| crystal | space group | system | functional | remark | result |
|---|---|---|---|---|---|
| cubic BiZn | Pm-3m | bismuth vacancy (V_Bi) diffusion, path: the easiest | ML-r2SCAN on a learned potential's paths | - | activation barrier for hopping 0.4 eV |
| tetragonal SrZn3S4 | I-42m | (001) face | ML-DFT-r2SCAN | - | ionization energy 5.7 eV |
| amorphous Ge60Al22Se18 | - | - | ML-r2SCAN+rVV10 | a learned potential made the glass | E 80 GPa |
| Ti0.8Nd0.2O1.9/InGaP2 insulator-semiconductor interface | - | - | ML-r2SCAN with hybrid band edges | a learned potential made the glass; this method failed a lab check; 4f levels left out | electron barrier height 0.8 eV |
| monoclinic CsAgMoS4 | P2 | V_Mo^0, μ_Mo at the Mo-rich limit | ML-r2SCAN+rVV10 | - | formation enthalpy 4.5 eV |
| Pt3In on ZnS(110) | - | - | ML-DFT-r2SCAN | - | interface energy 1.0 J m-2 |
| glassy Si0.91Mg0.09O1.228N0.454 | - | - | ML-r2SCAN with HSE06's shift | a learned potential made the glass; this method failed a lab check | estimated Tauc optical gap 5.6 eV |
| β-Al1.25In0.25Ga0.5O3/β-AlIn0.25Ga0.75O3 on β-Ga2O3(010) | - | - | an ML model of a dielectric-dependent hybrid + SOC | this method failed a lab check | conduction band offset E_c(second layer) − E_c(first layer) -0.1 eV |
| orthorhombic Al8Fe5CoNi2Pt4 | Pmmm | (114) face | ML-RPBE | - | N adsorption energy (RPBE) -0.5 eV |
| hexagonal AlSi3W27C6 | P63/mcm | - | ML-DFT-r2SCAN | - | bulk modulus B_0 322 GPa |
| In0.4375Al0.125Ga0.4375As/InP heterostructure, strained to In0.375Al0.625As (001) | - | - | ML-HSE06 + SOC | this method failed a lab check | conduction band offset E_c(second layer) − E_c(first layer) 0.1 eV |
| Fd-3m Bi2Ir2O7(100) on F-43m BeS(110) | - | - | ML-r2SCAN+rVV10 with HSE06 band edges | this method failed a lab check | electron Schottky barrier 2.3 eV |
| YAu in contact with Ge(110) | - | - | ML-DFT-r2SCAN | - | interface energy -0.2 J m-2 |
| triclinic H14C18N2O5F8 | P-1 | - | ML-r2SCAN+rVV10, averaged at 300 K | - | avg. m_h* 13 m0 |
| rhombohedral GaGe2PTe6 | R3 | temperature: 300 | ML-r2SCAN+rVV10 | - | average lattice thermal conductivity κ_L at 300 K without isotope scattering (Boltzmann transport equation, r2SCAN) 1.3 W/(m·K) |
| Be2Zn4Cd6Hg3Se15 | I-4 | Se vacancy, in the growth that favours it most | ML-r2SCAN+rVV10 with HSE06 band edges | further charges may be stable | defect formation energy E^f for a mid-gap Fermi level 1.5 eV |
| tetragonal Zr2VNi9 | P4/mmm | (111) face | ML-DFT-r2SCAN | - | surface energy 2.3 J m-2 |
| MoP2O8 | C2/c | - | ML-DFT-r2SCAN | - | effective mass of holes 8 m0 |
| glassy Hf14Ge15Se71 | - | - | ML-r2SCAN+rVV10 | a learned potential made the glass | formation energy per atom -0.5 eV atom⁻¹ |
| Sr4SnCl4 | P3112 | neutral Cl vacancy, Cl-rich | ML-DFT-r2SCAN | - | formation enthalpy 4.6 eV |
| RuAl(100) (Pm-3m) contact to PbBi2S4(001) (Pnma), lattice match 2 | - | - | ML-r2SCAN+rVV10 with HSE06 band edges | this method failed a lab check | electron Schottky barrier -0.1 eV |
| Sn(100)/rock salt-structured CaO(110) interface | - | - | ML-r2SCAN+rVV10 with HSE06 band edges | - | electron Schottky barrier 1.8 eV |
| orthorhombic Y3TlVCo3Pb3 | Amm2 | Vac_Tl^0, μ_Tl at the Tl-rich limit | ML-DFT-r2SCAN | - | formation enthalpy 1.2 eV |
| InGaAs (25% In)/InGaAs (43.75% In) heterostructure, strained to In0.75Al0.25As (001) | - | - | ML-HSE06 + SOC | this method failed a lab check | valence band offset E_v(first layer) − E_v(second layer) 0.1 eV |